* GeMn2O6 (space group P42/mnm): ML-HSE06 predicted energy band gap 2.1 eV
* monoclinic La$_{4}$S$_{2}$SeTe (space group P2/m, #10): ML-HSE06 predicted energy band gap 0.0 eV
* cubic copper sulfide (CuS) (space group F$\bar{4}$3m, #216): ML-PBEsol E$_{form}$ -0.2 eV per atom
* hexagonal CrO$_{6}$S$_{3}$Tb$_{3}$W (space group P6$_{3}$/m, #176), at 300 K: ML-r2SCAN lattice thermal conductivity κ$_{l}$ in the absence of isotopic disorder 3 W/mK
* fcc Ge, dilute Ga impurity: ML-r2SCAN solution energy E$_{sol}$ (elemental solute reference) 0.3 eV
* Al4SiO8 (space group C2/m), P on O's site, in the growth that favours it most: ML-r²SCAN with HSE06 band edges (remark: further charges may be stable) defect formation energy with E$_{F}$ halfway between the VBM and CBM 4.0 eV
* cubic W (space group Pm$\bar{3}$n, #223), dilute Al impurity: ML-r2SCAN solution energy E$_{sol}$ (elemental solute reference) 0.0 eV
* monoclinic GdP$_{2}$Rb$_{2}$S$_{7}$ (space group C2, #5), S antisite on the Rb site, in the growth that favours it most: ML-r²SCAN with HSE06 band edges (remark: further charges may be stable) defect formation energy with E$_{F}$ halfway between the VBM and CBM 1.0 eV
* Sc2Si2S7 (space group C2), (130) surface: ML-r2SCAN surface energy per unit area 0.4 J m-2
* rhombohedral lanthanum telluride (La$_{2}$Te$_{3}$) (space group R$\bar{3}$c, #167): ML-r²SCAN+rVV10 predicted energy band gap 2.1 eV
* a-Al$_{2}$O$_{3}$ with a V$_{3}$Ti metal gate: ML-r2SCAN (remark: a learned potential made the glass; this method failed a lab check) effective metal work function 3.8 eV
* PbSnO$_{3}$/La$_{0.5}$Bi$_{0.5}$LuO$_{3}$ interface grown on LaScO$_{3}$(001): an ML model of a dielectric-dependent hybrid with spin–orbit coupling (remark: this method failed a lab check) barrier height for electrons going from PbSnO$_{3}$ to La$_{0.5}$Bi$_{0.5}$LuO$_{3}$ 1.3 eV
* K2CoO3 (space group Cmce): ML-r2SCAN bulk elastic modulus 43 GPa
* K2Be4Te2S5 (space group Cm): ML-r²SCAN+rVV10 (remark: without LO-TO splitting) ω$_{max}$(Γ) 674 cm⁻¹
* monoclinic yttrium oxide (YO$_{2}$) (space group P2/c, #13): ML-r²SCAN+rVV10 predicted energy band gap 4.3 eV
* Cu2Cr3NbS8 (space group Pmma): ML-r2SCAN elastic shear modulus 41 GPa
* cubic Ag (space group Fm$\bar{3}$m, #225), dilute Pd impurity: ML-r2SCAN solution energy E$_{sol}$ (elemental solute reference) -0.2 eV
* Sr3N2 (space group Ia-3), Sn on N's site: an ML model of the study of a defect (r²SCAN+rVV10, against HSE06's band edges) (remark: further charges may be stable) ΔH$_{f}$ of the defect at E$_{F}$ = E$_{VBM}$ + E$_{g}$/2 in its most favorable growth limit 3.3 eV
* trigonal titanium iridium boride (Ti$_{2}$IrB$_{3}$) (space group P$\bar{3}$m1, #164): ML-r2SCAN predicted energy band gap 0.0 eV
* tetragonal LaNiO$_{6}$RaRu (space group I$\bar{4}$, #82): ML-r²SCAN+U predicted energy band gap 1.4 eV
* rhombohedral PSe$_{3}$Te$_{4}$Y$_{8}$ (space group R$\bar{3}$m, #166): ML-r2SCAN predicted energy band gap 0.0 eV
* orthorhombic lanthanum zirconium thallium oxide (LaZr$_{2}$Tl$_{2}$O$_{8}$) (space group Amm2, #38): ML-r²SCAN+rVV10 E$_{form}$ -2.7 eV per atom
* Sc2MgCu2 (space group P4/mbm): ML-r2SCAN bulk elastic modulus 80 GPa
* Pd(111) coating on B-terminated W$_{2}$B(001): ML-r²SCAN+rVV10 (remark: this method failed a lab check) interfacial work of separation 4.3 J m-2